Output of a DFT surrogate for materials that may not exist (not calculations):

1. ordered Mg0.25Cd0.75Se (I-42m, #121): ML-DFT-r2SCAN transverse acoustic velocity 1.74 km s⁻¹
2. Mg2PdSn (P63/mmc, #194): ML-DFT-r2SCAN L* (CIELAB colour) 81.7
3. Co7Ga3 (C2/m, #12): ML-DFT-r2SCAN Poisson ratio 0.298
4. Sc5Si2S (I4/mcm): ML-DFT-r2SCAN cohesive energy with SOC 5.02 eV per atom
5. La2Pd4Sn3Ge (P-4m2, #115): ML-DFT-r2SCAN lowest plasmon frequency 12.5 eV
6. SiCuBi6 (C2/m, #12): ML-r2SCAN+rVV10 ρ 9.2 g/cc
7. RbSb (P21/c, #14): ML-DFT-HSE06 optical anisotropy Δn 0.652
8. Ca2Ni4SnIn (R3m, #160): ML-DFT-r2SCAN R at λ = 650 nm 54.0 %